Machine-learning estimates, not calculations

Compound  Space group  System  Method  Remark  Result
monoclinic HfO2  -  Ba_Hf-N_i pair  ML-estimated HSE06  shallow levels aren't counted  -1/-3 thermodynamic level below the CBM 2.47 eV
alpha-quartz SiO2  P3221  nearest-neighbor pair of Te at an O site and As on the Si site  ML-predicted HSE06  shallow levels aren't counted  E_C − ε(+2/+1) 7.47 eV
diamond cubic Si  Fd-3m  1NN complex of the Pd_Si substitutional defect with Al at a site normally held by Si  estimated HSE06  shallow levels aren't counted  depth of the +1/0 level below the CBM 0.76 eV
Hf0.5Zr0.5O2 in hafnia's polar orthorhombic form, with Hf and Zr in alternate (001) planes  -  nearest-neighbour configuration of the Y_Hf substitutional defect and the Fe-on-Hf substitution  estimated HSE06  shallow levels aren't counted  depth of the -3/-4 level below the CBM 0.13 eV
4H-SiC  -  complex of a single C interstitial and the Pd_C substitutional defect at nearest-neighbour separation  estimated HSE06  shallow levels aren't counted  CBM-referenced depth of ε(+1/0) 1.73 eV
wurtzite GaN  P63mc  first-neighbour pair formed by the N-on-Ga substitution and an extra Ga atom between lattice sites  ML-HSE06  shallow levels aren't counted  CBM-referenced depth of ε(+3/+2) 2.57 eV
diamond  -  N occupying one C site as a nearest neighbour of one Si atom in place of a host C atom  estimated HSE06  shallow levels aren't counted  CBM-referenced depth of ε(+1/0) 1.72 eV
monoclinic ZrO2  P21/c  C_i-Ni_i pair  ML-estimated HSE06  shallow levels aren't counted  transition level below conduction band (+1/0) 2.18 eV